# Learned estimates of DFT results for known or invented materials (not first-principles results)

melt-quenched amorphous Hf0.42Al0.35Mg0.23O1.59
functional: ML-r²SCAN+rVV10
remark: a learned potential made the glass
Young's modulus: 146 GPa

melt-quenched amorphous Se0.64Ga0.23As0.13
functional: ML-r²SCAN+rVV10
remark: a learned potential made the glass
Young's modulus: 23 GPa

amorphous Si43Ge35Y22 oxide
functional: ML-r²SCAN+rVV10
remark: a learned potential made the glass
Young's modulus: 70 GPa

a-Ti0.47Al0.44B0.09
functional: ML-DFT-r2SCAN
remark: a learned potential made the glass; the modulus is about 15% above a fully relaxed glass's
Young's modulus: 129 GPa

melt-quenched amorphous Se0.52Ge0.25S0.23
functional: ML-r²SCAN+rVV10
remark: a learned potential made the glass
Young's modulus: 13 GPa

melt-quenched amorphous zirconium lithium oxynitride (Zr0.71Li0.29O0.75N0.543)
functional: ML-r²SCAN+rVV10
remark: a learned potential made the glass
Young's modulus: 130 GPa

melt-quenched amorphous Ga0.94W0.06Ox
functional: ML-r²SCAN+rVV10
remark: a learned potential made the glass
Young's modulus: 105 GPa

a-Pt0.82B0.18
functional: ML-DFT-r2SCAN
remark: a learned potential made the glass; the modulus is about 15% above a fully relaxed glass's
Young's modulus: 100 GPa

melt-quenched amorphous tantalum gallium oxynitride (Ta0.79Ga0.21O1.242N0.699)
functional: ML-r²SCAN+rVV10
remark: a learned potential made the glass
Young's modulus: 125 GPa

amorphous Fe65C13P15W7
functional: ML-DFT-r2SCAN
remark: a learned potential made the glass; the modulus is about 15% above a fully relaxed glass's
Young's modulus: 160 GPa

melt-quenched amorphous Ta0.71La0.2Al0.09O2.21
functional: ML-r²SCAN+rVV10
remark: a learned potential made the glass
Young's modulus: 89 GPa

amorphous Si69Al31 oxynitride with 31% N
functional: ML-r²SCAN+rVV10
remark: a learned potential made the glass
Young's modulus: 139 GPa

melt-quenched amorphous Zr0.83Sr0.17Ox
functional: ML-r²SCAN+rVV10
remark: a learned potential made the glass
Young's modulus: 118 GPa

melt-quenched amorphous C0.46H0.39Sn0.15 (density 1.973 g/cm³)
functional: ML-r²SCAN+rVV10
remark: a learned potential made the glass
Young's modulus: 91 GPa

amorphous Bi40Nb36Ga24 oxide
functional: ML-r²SCAN+rVV10
remark: a learned potential made the glass
Young's modulus: 62 GPa

amorphous Sn35P9Te56
functional: ML-r²SCAN+rVV10
remark: a learned potential made the glass
Young's modulus: 24 GPa

melt-quenched amorphous Si0.42Al0.29Mg0.29O1.57
functional: ML-r²SCAN+rVV10
remark: a learned potential made the glass
Young's modulus: 100 GPa

a-Fe0.69Sn0.28Ge0.03
functional: ML-r²SCAN+rVV10
remark: a learned potential made the glass
Young's modulus: 92 GPa

amorphous Ga15Ge6Te79
functional: ML-r²SCAN+rVV10
remark: a learned potential made the glass
Young's modulus: 21 GPa

melt-quenched amorphous Si0.77In0.16Ga0.07
functional: ML-r²SCAN+rVV10
remark: a learned potential made the glass
Young's modulus: 89 GPa

melt-quenched amorphous B0.52C0.48 (density 2.583 g/cm³)
functional: ML-r²SCAN+rVV10
remark: a learned potential made the glass
Young's modulus: 374 GPa

amorphous Si86Mg14 oxynitride with 6% N
functional: ML-r²SCAN+rVV10
remark: a learned potential made the glass
Young's modulus: 80 GPa

melt-quenched amorphous B-Si-C (13 at.% Si and 4 at.% C, balance B, density 2.234 g/cm³)
functional: ML-r²SCAN+rVV10
remark: a learned potential made the glass
Young's modulus: 238 GPa

a-Fe0.53Zr0.35W0.12
functional: ML-DFT-r2SCAN
remark: a learned potential made the glass; the modulus is about 15% above a fully relaxed glass's
Young's modulus: 103 GPa

melt-quenched amorphous Al0.45B0.32Si0.16Hf0.07O1.61
functional: ML-r²SCAN+rVV10
remark: a learned potential made the glass
Young's modulus: 90 GPa

melt-quenched amorphous Si0.45Ge0.33W0.22O2.22
functional: ML-r²SCAN+rVV10
remark: a learned potential made the glass
Young's modulus: 46 GPa

melt-quenched amorphous Te0.44Sb0.33Se0.23
functional: ML-r²SCAN+rVV10
remark: a learned potential made the glass
Young's modulus: 20 GPa

amorphous Ta84Sr16 oxynitride with 48% N
functional: ML-r²SCAN+rVV10
remark: a learned potential made the glass
Young's modulus: 118 GPa

amorphous Si52In28Al11Ti9 oxide
functional: ML-r²SCAN+rVV10
remark: a learned potential made the glass
Young's modulus: 82 GPa

amorphous Si55Cu34Al11 oxide
functional: ML-r²SCAN+rVV10
remark: a learned potential made the glass
Young's modulus: 67 GPa

melt-quenched amorphous aluminum silicon germanium hafnium oxynitride (Al0.49Si0.2Ge0.17Hf0.14O1.528N0.151)
functional: ML-r²SCAN+rVV10
remark: a learned potential made the glass
Young's modulus: 125 GPa

melt-quenched amorphous Ca0.64Pb0.3Nb0.06O1.09
functional: ML-r²SCAN+rVV10
remark: a learned potential made the glass
Young's modulus: 53 GPa